Estimated by a model fitted to DFT

We ran estimated r²SCAN+rVV10 on TaC(100) [Fm-3m] on Cu2SnTe3(010) [Imm2] and found that its work of separation is 0.88 J m-2. We ran estimated r²SCAN+rVV10 on LaCuOSe(102) [P4/nmm] on MnO2(100) [P4_2/mnm] and found that its work of separation is 0.98 J m-2. We ran estimated r²SCAN+rVV10 on ZnWO4(110) [P2/c] on MgAl2C2(0001) [P-3m1] and found that its work of separation is 1.86 J m-2. We ran estimated r²SCAN+rVV10 on NbN(10-10) [P-6m2] on Ag2F(01-11) [P-3m1] and found that its work of separation is 1.27 J m-2. When Zn(0001) [P6_3/mmc] on Ir4Si5(001) [P2_1/m] is calculated with estimated r²SCAN+rVV10, the work of separation is 2.23 J m-2. We ran estimated r²SCAN+rVV10 on the CoAl(110)/brookite-type TiO2(110) interface (remark: this method failed a lab check: a work of adhesion's change between two substrates) and found that its work of separation is 1.05 J m-2. We ran estimated r²SCAN+rVV10 on Ga2O3(0001) [R-3c] on MgBe2N2(0001) [P-3m1] and found that its work of separation is 2.6 J m-2. We ran estimated r²SCAN+rVV10 on Re(10-11) [P6_3/mmc] on LaGa2(10-12) [P6/mmm] and found that its work of separation is 3.36 J m-2. When the AgMg(110)/IrSi(011) interface is calculated with estimated r²SCAN+rVV10 (remark: this method has passed no lab check, and failed one on pairs that react), the work of separation is 2.49 J m-2. When Ti2Se(100) [Pnnm] on Nb4O5(100) [P4_2/nmc] is calculated with estimated r²SCAN+rVV10, the work of separation is 3.78 J m-2. When ZnSiN2(010) [Pna2_1] on HfO2(010) [Pbca] is calculated with estimated r²SCAN+rVV10, the work of separation is 4.05 J m-2. When Pm-3m PrCd(110) on P42/mnm Ti2N(111) is calculated with estimated r²SCAN+rVV10, the work of separation is 2.58 J m-2.